{"formula": "amorphous Si₀.₄₃Al₀.₂₇Y₀.₂₅Ti₀.₀₅O₁.₄₄₅N₀.₁₉₇", "xc": "an ML model of a learned potential", "dens. [g/cm3]": 3.36}
{"formula": "amorphous Si₀.₄₇Y₀.₃₄Ta₀.₁₉O₁.₂₈₃N₀.₄₂₈", "xc": "an ML model of a learned potential", "dens. [g/cm3]": 4.78}
{"formula": "amorphous 57TeO₂·43MgO", "xc": "an ML model of a learned potential", "dens. [g/cm3]": 4.27}
{"formula": "amorphous 67GeO₂·33SrO", "xc": "an ML model of a learned potential", "dens. [g/cm3]": 3.91}